Estimated by a model fitted to DFT

Within estimated HSE06 hybrid DFT, B diffusing interstitially in monoclinic zirconium(IV) oxide (q = -1) is found to have a migration barrier of 1.83 eV. Within surrogate r2SCAN meta-GGA, Ni migration by the interstitial mechanism in La2O3 [P-3m1] (hexagonal, charge +1) is found to have a migration barrier of 0.67 eV. Within ML-r2SCAN meta-GGA, Pt diffusing interstitially in zinc-blende boron nitride (q = 0) is found to have a migration barrier of 1.47 eV. H diffusing interstitially in zinc-blende indium monophosphide (q = -1) was studied in ML-predicted r2SCAN meta-GGA, where its migration barrier equals 1.09 eV. Co diffusing interstitially in θ-aluminum(III) oxide (q = +3) was studied in ML-HSE06 hybrid DFT, where its migration barrier equals 1.44 eV. Within surrogate r2SCAN meta-GGA, Ti diffusing interstitially in rhombohedral yttrium oxide fluoride (q = 0) is found to have a migration barrier of 1.78 eV. Diffusion of Ga-site Re via Ga vacancies in β-gallium sesquioxide (q = -1) was studied in estimated r2SCAN meta-GGA, where its migration barrier equals 3.01 eV. Te migration by the vacancy mechanism in BeO [P63mc] (wurtzite, on O's site, paired with a vacancy of O, charge -2) was studied in ML-predicted r2SCAN meta-GGA, where its migration barrier equals 5.75 eV. Within estimated HSE06 hybrid DFT, Ca diffusing interstitially in bixbyite scandium sesquioxide (q = +2) is found to have a migration barrier of 1.69 eV. Sc diffusing interstitially in wurtzite gallium mononitride (q = +1) was studied in ML-predicted r2SCAN meta-GGA, where its migration barrier equals 1.81 eV. Diffusion of Ge-site Ag via Ge vacancies in diamond-cubic germanium (q = -2) was studied in surrogate r2SCAN meta-GGA, where its migration barrier equals 1.12 eV. S migration by the interstitial mechanism in Y3Al5O12 [Ia-3d] (garnet, charge 0) was studied in surrogate r2SCAN meta-GGA, where its migration barrier equals 0.85 eV.